These calculated values have been blurred a little, so none is exact

According to approximate HSE06, the 1NN complex of the S_N substitutional defect with a single N vacancy in wurtzite AlN (P63mc) has a ε(0/-1) measured down from the conduction band edge of 0.84 eV. At the approximate HSE06 level, the B_Si-Hf_Si pair in beta-Si3N4 (P63/m) (remark: some electrons of B_Si–Hf_Si(-2) may be the host's own) shows an energy of the -1/-2 transition below the conduction band bottom of 0.95 eV. At the approximate HSE06 level, substitutional Li on the Ga sublattice paired with N in place of one O atom in β-Ga2O3 (remark: Li_Ga–N_O(+5) has rearranged away from the named sites; the host may rearrange around Li_Ga–N_O(+5); Li_Ga–N_O(+5) may not be converged) shows a transition level below conduction band (+5/+3) of 3.99 eV. At the approximate HSE06 level, a vacant Si site directly beside the Si vacancy in c-Si shows a transition level below conduction band (-1/-2) of 0.18 eV.